| Compound | Space group | Method | States at Fermi level [per eV per atom] |
|---|---|---|---|
| EuCoOS | P63mc, hexagonal | ML-DFT (r2SCAN) | 0.421 |
| NaSrCr4S8 (sodium strontium chromium sulfide) | C2/m, monoclinic | ML-DFT (r2SCAN) | 0.393 |
| Ti-Tc-Ga compound Ti2TcGa | Fm-3m, cubic | ML-DFT (r2SCAN) | 0.356 |
| V-Pt compound V8Pt | P-6m2, hexagonal | ML-DFT (r2SCAN) | 0.80 |
| La-Zn-Ga-Ir compound LaZn3GaIr | F-43m, cubic | ML-DFT (r2SCAN) | 0.550 |
| Sr2SnBi2 | P63/mmc | ML-r²SCAN+rVV10 | 0.212 |
| CaYPt2P2 (calcium yttrium platinum phosphide) | P-3m1, trigonal | ML-DFT (r2SCAN) | 0.196 |
| Y-Ni-Zn compound Y3NiZn2 | Pmm2, orthorhombic | ML-DFT (r2SCAN) | 0.73 |